Machine-learning estimates, not calculations

1. β-Si3N4, Ba_Si-P_Si pair: surrogate HSE06 (remark: shallow levels aren't counted) position of the -1/-3 level above the VBM 4.86 eV
2. zinc-blende GaP, substitutional Cl on the P sublattice paired with O substituting for P: estimated HSE06 (remark: shallow levels aren't counted) transition level above valence band (0/-1) 1.98 eV
3. alpha-quartz SiO2, Cd on Si's site next to Sc on Si's site: estimated HSE06 (remark: shallow levels aren't counted) 0/-1 ionization level above the VBM 1.85 eV
4. rutile TiO2, nearest-neighbor pair of the Ti vacancy and C in place of one O atom: ML-HSE06 (remark: shallow levels aren't counted) ε(+2/0) above the valence band maximum 2.44 eV
5. zinc-blende GaAs, single O atom replacing As and Al substituting for Ga on neighbouring sites: surrogate HSE06 (remark: shallow levels aren't counted) transition level above valence band (+1/-1) 0.89 eV
6. monoclinic ZrO2, vacancy of O next to interstitial Cr: ML-estimated HSE06 (remark: shallow levels aren't counted) energy of the +4/+3 transition above the valence band top 2.26 eV
7. 4H-SiC, first-neighbour pair formed by I substituting for C and one F atom in an interstitial position: ML-predicted HSE06 (remark: shallow levels aren't counted) ε(0/-1) above the valence band maximum 3.14 eV
8. crystalline InGaZnO4, with Ga and Zn ordered in rows, first-neighbour pair formed by the As_Zn substitutional defect and one Sn atom in place of a host Ga atom: ML-HSE06 (remark: shallow levels aren't counted) ε(+4/+3) referenced to the valence band edge 1.36 eV
9. theta-Al2O3 (C2/m), first-neighbour pair formed by a single La atom replacing Al and Zn occupying one Al site: surrogate HSE06 (remark: shallow levels aren't counted) thermodynamic charge transition level (+2/+1) from the valence band 0.17 eV
10. h-BN, substitutional B on the N site immediately neighbouring F at an interstitial site: ML-estimated HSE06 (remark: shallow levels aren't counted) -1/-3 ionization level above the VBM 5.01 eV
11. silicon, single Zn atom replacing Si and Fe at an interstitial site on neighbouring sites: ML-estimated HSE06 (remark: shallow levels aren't counted) ε(0/-1) above the valence band maximum 0.63 eV
12. bulk 2H-WS2, nearest-neighbour configuration of Ge occupying one W site and the Ge-on-W substitution: ML-HSE06 (remark: shallow levels aren't counted) ε(-1/-2) referenced to the valence band edge 0.54 eV
13. α-quartz GeO2 (P3121), single Ti atom replacing Ge and C at a site normally held by O side by side: estimated HSE06 (remark: shallow levels aren't counted) -1/-2 level relative to the VBM 4.43 eV
14. wurtzite BeO, Ti at a Be site beside Si replacing a Be atom: ML-HSE06 (remark: shallow levels aren't counted) transition level above valence band (+4/+3) 2.67 eV
15. wurtzite AlN (P63mc), Te at a site normally held by N directly beside O at a site normally held by N: surrogate HSE06 (remark: shallow levels aren't counted) thermodynamic +3/+2 level above the valence band 0.14 eV
16. bixbyite In2O3, Ti at a site normally held by In next to a single C interstitial: ML-predicted HSE06 (remark: shallow levels aren't counted) thermodynamic +5/+3 level above the valence band 1.4 eV
17. wurtzite ZnO, nearest-neighbour pair of Li on the Zn sublattice and interstitial C: estimated HSE06 (remark: shallow levels aren't counted) ε(+1/0) − E_V 1.84 eV
18. wurtzite GaN, Cu_Ga-In_Ga pair: estimated HSE06 (remark: shallow levels aren't counted) (-1/-2) level measured from the valence band maximum 1.77 eV
19. β-Ga2O3 (C2/m), Nb on Ga's site next to interstitial O: surrogate HSE06 (remark: shallow levels aren't counted) thermodynamic 0/-1 level above the valence band 3.65 eV
20. bulk 2H-WSe2, complex of F substituting for Se and Re in place of one W atom: estimated HSE06 (remark: shallow levels aren't counted) 0/-1 ionization level above the VBM 1.42 eV
21. cubic diamond (C), nearest-neighbor pair of interstitial carbon and a zinc atom occupying a carbon site: ML-estimated HSE06 (remark: shallow levels aren't counted) transition level above valence band (+2/+1) 1.49 eV
22. tetragonal SrTiO3 (I4/mcm), substitutional B on the Ti sublattice paired with a Se_O substitution: ML-predicted HSE06 (remark: shallow levels aren't counted) energy of the +5/+3 transition above the valence band top 0.8 eV
23. cubic Sc2O3 (Ia-3), vacancy of Sc next to interstitial Li: ML-HSE06 (remark: shallow levels aren't counted) +2/+1 charge-state transition energy above the VBM 0.59 eV
24. rhombohedral LaAlO3 (R-3c), K on Al's site next to Zr on Al's site: ML-predicted HSE06 (remark: shallow levels aren't counted) transition level above valence band (+3/+2) 0.32 eV
25. ferroelectric orthorhombic HfO2, niobium atom occupying a hafnium site paired with silicon at a hafnium site: ML-estimated HSE06 (remark: shallow levels aren't counted) transition level above valence band (-3/-4) 5.8 eV
26. rutile SnO2 (P42/mnm), lithium substituting for tin beside carbon substituting for oxygen: ML-HSE06 (remark: shallow levels aren't counted) +3/+2 charge-state transition energy above the VBM 1.91 eV
27. HfZrO4 (Pc), C-on-Hf substitution directly beside Si substituting for Hf, an ordered alloy: ML-predicted HSE06 (remark: shallow levels aren't counted) position of the 0/-2 level above the VBM 4.36 eV
28. cubic BAs (F-43m), Y on B's site next to a vacancy of As: ML-predicted HSE06 (remark: shallow levels aren't counted) ε(0/-1) above the valence band maximum 1.13 eV
29. rock-salt MgO, B at a Mg site next to a Re_Mg substitution: ML-HSE06 (remark: shallow levels aren't counted) transition level for -1/-2 relative to the VBM 6.35 eV
30. zinc-blende ZnS (F-43m), Li on Zn's site next to Si on Zn's site: ML-estimated HSE06 (remark: shallow levels aren't counted) (+1/-1) level measured from the valence band maximum 2.85 eV
31. ZB InP, C atom occupying a P site next to a W atom occupying an In site: estimated HSE06 (remark: shallow levels aren't counted) thermodynamic +1/0 level above the valence band 1.04 eV